Machine-learning estimates, not calculations

- Pnma Ru2Si(001) on P63/mmc Hf(0001): ML-estimated r2SCAN+rVV10 ideal work of separation 5.1 J/m2
- Ru(0001) on Si3Ge(110) [diamond structure (100)]: ML-estimated r2SCAN+rVV10 (remark: this method failed a lab check: work of separation) ideal work of separation 3.65 J/m2